Crystal  Method  Remark  Predicted Tauc bandgap Eg [eV]
amorphous Si47Ba35Al13Mg5 oxide  ML-r2SCAN with HSE06's shift  a learned potential made the glass; this method failed a lab check  6.0
glassy Al19.4Y12.7Ge10.1O36.4N21.4  ML-r2SCAN with HSE06's shift  a learned potential made the glass; this method failed a lab check  4.1
amorphous Si96Na4 oxide  ML-r2SCAN with HSE06's shift  a learned potential made the glass; this method failed a lab check  7.8
amorphous Sn64Zn20Al12Hf4 oxide  ML-r2SCAN with HSE06's shift  a learned potential made the glass; this method failed a lab check  2.5
amorphous Co53Si47 oxide  ML-r2SCAN with HSE06's shift  a learned potential made the glass; this method failed a lab check  4.2
glassy Si-Nb-Ge-O (cation ratio Si:Nb:Ge = 87:7:6)  ML-r2SCAN with HSE06's shift  a learned potential made the glass; this method failed a lab check  5.4
glassy Ge-As-Te-Ga (28 at.% As, 26 at.% Te and 13 at.% Ga, balance Ge)  ML-r2SCAN with HSE06's shift  a learned potential made the glass; this method failed a lab check  0.5
amorphous Ge39P7Te54  ML-r2SCAN with HSE06's shift  a learned potential made the glass; this method failed a lab check  0.4
amorphous Ta56Ti33Bi11 oxide  ML-r2SCAN with HSE06's shift  a learned potential made the glass; this method failed a lab check  4.2
glassy In-Ti-O (cation ratio In:Ti = 76:24)  ML-r2SCAN with HSE06's shift  a learned potential made the glass; this method failed a lab check  3.0
amorphous Ge61B25Zn14 oxide  ML-r2SCAN with HSE06's shift  a learned potential made the glass; this method failed a lab check  4.7
glassy Se-Ge-Te-P (26 at.% Ge, 20 at.% Te and 10 at.% P, balance Se)  ML-r2SCAN with HSE06's shift  a learned potential made the glass; this method failed a lab check  1.0
glassy Te-Ge-Fe (38 at.% Ge and 21 at.% Fe, balance Te)  ML-r2SCAN with HSE06's shift  a learned potential made the glass; this method failed a lab check  0.9
amorphous Zn33Se35S23Te9  ML-r2SCAN with HSE06's shift  a learned potential made the glass; this method failed a lab check  1.5
amorphous Sb42As28S30  ML-r2SCAN with HSE06's shift  a learned potential made the glass; this method failed a lab check  0.6
glassy Hf22.5Al7Si5.6O61N3.9  ML-r2SCAN with HSE06's shift  a learned potential made the glass; this method failed a lab check  5.0